Formula & Space group & Method & Room-temperature resistivity [μΩ·cm] \\
\hline
Ca$_{11}$MgSb$_{9}$ & Iba2 & ML-r2SCAN meta-GGA & 130 \\
Mn$_{2}$Ni$_{3}$Si$_{3}$ & P2$_{1}$/m & ML-DFT (PBEsol) & 68 \\
Pu$_{4}$SnTe$_{3}$ & P2/c & ML-r2SCAN meta-GGA & 95 \\
Ca$_{2}$MgAl & Fm$\bar{3}$m & ML-r2SCAN meta-GGA & 18.5 \\
Sr7LaAu10 & P6/mmm & ML-r2SCAN meta-GGA & 35.7 \\
Cu$_{3}$AuZn$_{4}$ & R3 & ML-r2SCAN meta-GGA & 7.7 \\
Pt4Sn & I4/m & ML-r2SCAN meta-GGA & 15.1 \\
YBe$_{2}$B$_{13}$ & C2/m & ML-r2SCAN meta-GGA & 18.4 \\